crystal  symmetry  theory  remark  result
cubic CoAl(111) on top of fluorite-type HgF$_2$(110)  -  ML-r2SCAN+rVV10 with HSE06 band edges  this method failed a lab check  electron barrier -0.3 eV
RuRhGa$_2$  No. 123  ML-r2SCAN  -  plasma frequency 5.8 eV